Estimates, from a fitted model

Each compound, then its ML-estimated lattice thermal conductivity κ_L [W m⁻¹ K⁻¹]
Ca₅Ga₂Sb₆, 1.20
Pt₀.₉₉Rh₀.₀₁As₂, 19.0
AgBiO₂, 3.16
Ge₀.₉₅₉₅Sn₀.₀₅₀₅Te, 1.57
ZrPd₄As₂, 1.38
Nd₅Ga₂Sb₆, 2.44
YMg₄Mn, 3.16
PdC₃, 31.0
Cu₀.₀₁Bi₂Se₂.₁S₀.₉, 1.02
SrMnP2, 5.1
Nb₀.₈₄₂₈O₀.₀₁₇₂CoSb, 4.29
P3̄m1 SrCd₀.₀₂Zn₁.₉₈Sb₂, 1.82
Dy₀.₉Fe₃OsSb₁₂, 1.22
GePS₃, 3.40
P4/nmm NiBiSeO, 1.95
BaNi₀.₉₂As₀.₀₈Sb₀.₉₂, 2.38
DyAgGe2, 2.45
PrPt₁.₆Si₀.₄, 2.37
Ta₀.₈₀₁₉Nb₀.₀₀₈₁CoSb, 3.02
Rb₃Bi₇Se₁₂, 0.78
Ta₂O₃, 13.2
P3̄m1 YbZn₂Bi₂, 2.15
TaGaSn, 3.43
Ibam Rb₂FeSe₂, 1.09
Sr5Al2P6, 1.85
Ba₅Te₄S, 3.89
Sb₉Te₂, 1.19
Bi₂RuTe, 1.40
YbNiB, 9.9
Au₂SeCl, 1.09
YbZnFe, 4.63